Learned estimates of DFT results for possibly hypothetical materials (not simulated directly)

formula	symmetry	method	predicted E_gap [eV]
Hf2V2IrPd11	R3	ML-DFT (r2SCAN)	0.0